Machine-learning estimates for real and hypothetical materials

Task: estimate the ML-DFT-r2SCAN result for Zr2Cu2Ag [P4/mbm].
Answer: unscreened plasma energy of free electrons 3.4 eV

Q: What does ML-DFT-r2SCAN give for tetragonal Zr₂La₂CSb₂ [I4/mmm]?
A: The unscreened plasma energy of free electrons is 2.8 eV.

Task: estimate the ML-r2SCAN+rVV10 result for rhombohedral Pt₄RuPd₂SrSe₁₀ [R3̄m].
Answer: unscreened plasma energy of free electrons 1.8 eV

Task: estimate the ML-DFT-r2SCAN result for monoclinic In₈LaBC₆N₅ [P2₁].
Answer: unscreened plasma energy of free electrons 2.6 eV

Task: estimate the ML-DFT-r2SCAN result for Y8CrCo15 [P-1].
Answer: unscreened plasma energy of free electrons 2.2 eV

Task: estimate the ML-DFT-r2SCAN result for Y5Po [Cmmm].
Answer: unscreened plasma energy of free electrons 2.4 eV

Task: estimate the ML-r2SCAN+rVV10 result for As7Sb3 [R3m].
Answer: unscreened plasma energy of free electrons 1.8 eV

Q: What does ML-DFT-r2SCAN give for tetragonal Hf₄GaW₃Cu₂ [P4̄m2]?
A: The unscreened plasma energy of free electrons is 3.6 eV.

Task: estimate the ML-DFT-r2SCAN result for Co5InSe [P4/mmm].
Answer: unscreened plasma energy of free electrons 3.6 eV

Task: estimate the ML-DFT-r2SCAN result for orthorhombic Pt₅Ca₂As₃ [Ibam].
Answer: unscreened plasma energy of free electrons 2.8 eV

Q: What does ML-DFT-r2SCAN give for rhombohedral Rh₄Sn₁₄Fe₅In₂CrCa₆ [R3̄m]?
A: The unscreened plasma energy of free electrons is 2.4 eV.

Task: estimate the ML-r2SCAN+rVV10 result for monoclinic Nd₄SbTe₂S [P2/m].
Answer: unscreened plasma energy of free electrons 3.1 eV

Q: What does ML-DFT-r2SCAN give for cubic NGa₂Pt [F4̄3m]?
A: The unscreened plasma energy of free electrons is 4.8 eV.

Task: estimate the ML-DFT-r2SCAN result for orthorhombic PtYbGe₂ [Immm].
Answer: unscreened plasma energy of free electrons 2.8 eV

Task: estimate the ML-DFT-r2SCAN result for tetragonal GaAu₃Hf [P42₁2].
Answer: unscreened plasma energy of free electrons 3.5 eV

Task: estimate the ML-DFT-r2SCAN result for trigonal RhZnAl₄Ca₆Sr₆ [P31m].
Answer: unscreened plasma energy of free electrons 1.8 eV

Task: estimate the ML-DFT-r2SCAN result for CaAgCu2 [P4/m].
Answer: unscreened plasma energy of free electrons 5.4 eV

Q: What does ML-DFT-r2SCAN give for monoclinic Zr₈Si₅Ge₁₅Pd₂₀ [C2/m]?
A: The unscreened plasma energy of free electrons is 2.5 eV.

Q: What does ML-DFT-r2SCAN give for rhombohedral ZrKSe₂ [R3̄m]?
A: The unscreened plasma energy of free electrons is 3.3 eV.

Q: What does ML-DFT-r2SCAN give for cubic CoTcHf₂ [Fm3̄m]?
A: The unscreened plasma energy of free electrons is 3.6 eV.

Q: What does ML-DFT-r2SCAN give for Zr3AlZnNi5 [R3m]?
A: The unscreened plasma energy of free electrons is 3.1 eV.

Q: What does ML-DFT-r2SCAN give for orthorhombic Pt₂TiAs₂ [Pmmn]?
A: The unscreened plasma energy of free electrons is 3.4 eV.

Q: What does ML-DFT-r2SCAN give for tetragonal Ni₉FeNb₂ [P4/mmm]?
A: The unscreened plasma energy of free electrons is 2.4 eV.

Q: What does ML-DFT-r2SCAN give for tetragonal InPd₄Y₅ [P4/mmm]?
A: The unscreened plasma energy of free electrons is 5.0 eV.